Neither calculated nor measured, every value below is a machine-learned model's estimate of what the named method would find. Some random noise has been added.

The film-substrate work of separation (including relaxation, with the impurity remaining on the surface where it is more stable) that ML-r2SCAN assigns to an overlayer of In(101) on HfC(001) (rock salt structure) with 3.4 atoms of B per square nanometre at the buried interface (remark: not checked against measurements) is about 1.4 J/m².
The value we adopt for the ML-r2SCAN interfacial work of separation (both surfaces relaxed, impurity retained by the one that binds it more strongly) of Ru(0001) deposited over 1.1e15 atoms/cm² of Cl on Ti-ended PbTiO3(100) (tetragonal perovskite structure) (remark: not checked against measurements) is about 0.1 J/m2.
At the ML-r2SCAN level, the interface segregation energy for the Ni3Ge/Si(110) interface with one N atom in an interstitial position (remark: an idealized interface) is -2.1 eV.
The ML-r2SCAN functional places the dopant segregation energy for the Te-on-Ge substitution in the interfacial region of Ir2Si/Ge(111) (remark: an idealized interface) at about -2.48 eV.
The ML-r2SCAN interfacial segregation energy for substitutional Be on the Ge site placed at the ZrSi2-on-Ge(111) interface (remark: an idealized interface) is about -0.93 eV.
Within ML-HSE06, the defect-pair binding energy for a pair of adjacent defects in germanium comprising the Ti interstitial and Si on the Ge sublattice (remark: all defects neutral) comes to about 0.5 eV.
With exchange and correlation described by ML-HSE06, the complex binding energy (sum of the two neutral formation energies minus that of the neutral pair) for the first-neighbour pair formed by interstitial C and the Hf_Ge substitutional defect in Ge is about 1.9 eV.
When Ag(111) on orthorhombic perovskite-type LaScO3(001) with Al at a coverage of 1/4 ML between them (remark: not checked against measurements) is treated with ML-r2SCAN, the relaxed film-substrate work of separation is 1.1 J/m2.
System: Sn(100)/Mo2B(101) (CuAl2 structure) with 2.5 Al atoms per square nanometre between film and substrate (remark: not checked against measurements); functional: ML-r2SCAN; work of adhesion (energy per area to part the interface into relaxed surfaces, leaving the impurity where the energy is lower): 1.91 J/m2.
With exchange and correlation described by ML-r2SCAN, the impurity-modified work of separation for a layer of Pd(111) on a substrate of cubic perovskite-type KTaO3(110) with H at an areal density of 5.9 nm^-2 sandwiched between them (remark: not checked against measurements) is about 0.4 J/m2.
Next is one S atom in place of a host N atom in the first coordination shell of the Na-on-Al substitution in AlN (P63mc), where ML-HSE06 puts the pair dissociation energy (energy needed to split the neutral pair into isolated neutral defects) at 5.05 eV.
The entry for CoAl(110) on rhombohedral MoB2-type MoB2(10-14) with N impurities at 7.1e14 cm⁻² between them (remark: this method has passed no lab check, and failed one on pairs that react) records the ML-r2SCAN+rVV10 relaxed work of separation (cost per unit area of detaching the film, with the impurity on the more favourable face) as about 2.96 J/m2.
If ML-HSE06 is used for one Cr atom in place of a host Si atom next to the Mo-on-Si substitution in silicon, the resulting neutral-pair binding energy (positive when the pair is more stable than its separate neutral parts) is 1.63 eV.
Applied to a single Be atom replacing Si and Ca on the Si sublattice side by side in 4H-SiC, ML-HSE06 gives the binding energy (neutral pair relative to its separate neutral parts, positive if bound) as about 0.7 eV.
In this work, the work of separation for MgO(001) (rock salt structure) covered first with Ti at a coverage of 0.54 ML and then with Cu3Au(111) (remark: not checked against measurements) at the ML-r2SCAN level is 2.02 J/m².
The ML-r2SCAN value of the interface segregation energy (lowest-energy interface site minus semiconductor bulk site) for the F interstitial sitting between the NbGe2 film and the Si(110) surface (remark: an idealized interface) is -1.84 eV.
For SiGe with substitutional H on the Ge site sitting right next to Sc at an interstitial site (remark: all defects neutral), the ML-HSE06 pair binding energy is 2.94 eV.
